Within ML-DFT-r2SCAN, a Cr$_{3}$Pd/a-SiO$_{2}$ gate stack (remark: a learned potential made the glass; this method failed a lab check) is found to have an effective work function of 4.2 eV.
Within ML-DFT-r2SCAN, an Au$_{3}$V/a-SiO$_{2}$ gate stack (remark: a learned potential made the glass; this method failed a lab check) is found to have an effective work function of 4.5 eV.
Within ML-DFT-r2SCAN, LaV on amorphous Al2O3 (remark: a learned potential made the glass; this method failed a lab check) is found to have an effective work function of 3.3 eV.
a MnPt/a-Al$_{2}$O$_{3}$ gate stack, with 2 O/nm² at the interface was studied in ML-DFT-r2SCAN (remark: a learned potential made the glass; this method failed a lab check), where its effective work function equals 5.1 eV.
Within ML-DFT-r2SCAN, an InNb/a-HfSiO$_{4}$ gate stack, with 4.5 O/nm² at the interface (remark: a learned potential made the glass; this method failed a lab check) is found to have an effective work function of 4.7 eV.
a crystalline Nb$_{3}$ZrC$_{4}$/a-ZrO$_{2}$ gate stack was studied in ML-DFT-r2SCAN (remark: a learned potential made the glass; this method failed a lab check), where its effective work function equals 4.0 eV.
crystalline Pd3Ir on amorphous Al2O3 was studied in ML-DFT-r2SCAN (remark: a learned potential made the glass; this method failed a lab check), where its effective work function equals 5.3 eV.
Within ML-DFT-r2SCAN, an OsTa/a-Al$_{2}$O$_{3}$ gate stack, with 7 O/nm² at the interface (remark: a learned potential made the glass; this method failed a lab check) is found to have an effective work function of 4.6 eV.
Within ML-DFT-r2SCAN, TiSr on amorphous HfO2 (remark: a learned potential made the glass; this method failed a lab check) is found to have an effective work function of 3.3 eV.
a Ni$_{3}$W/a-Al$_{2}$O$_{3}$ gate stack was studied in ML-DFT-r2SCAN (remark: a learned potential made the glass; this method failed a lab check), where its effective work function equals 4.3 eV.
Within ML-DFT-r2SCAN, a crystalline Rh$_{3}$Pt/a-HfO$_{2}$ gate stack, with 2 O/nm² at the interface (remark: a learned potential made the glass; this method failed a lab check) is found to have an effective work function of 5.4 eV.
an Ir$_{3}$Ni/a-SiO$_{2}$ gate stack was studied in ML-DFT-r2SCAN (remark: a learned potential made the glass; this method failed a lab check), where its effective work function equals 4.8 eV.
a NbSi$_{3}$/a-Al$_{2}$O$_{3}$ gate stack was studied in ML-DFT-r2SCAN (remark: a learned potential made the glass; this method failed a lab check), where its effective work function equals 4.1 eV.
an Y$_{3}$Cd/a-SiO$_{2}$ gate stack was studied in ML-DFT-r2SCAN (remark: a learned potential made the glass; this method failed a lab check), where its effective work function equals 3.3 eV.
an Y$_{3}$Nb/a-SiO$_{2}$ gate stack was studied in ML-DFT-r2SCAN (remark: a learned potential made the glass; this method failed a lab check), where its effective work function equals 3.2 eV.
a Nb$_{3}$Pt/a-HfSiO$_{4}$ gate stack, with 2 O/nm² at the interface was studied in ML-DFT-r2SCAN (remark: a learned potential made the glass; this method failed a lab check), where its effective work function equals 4.3 eV.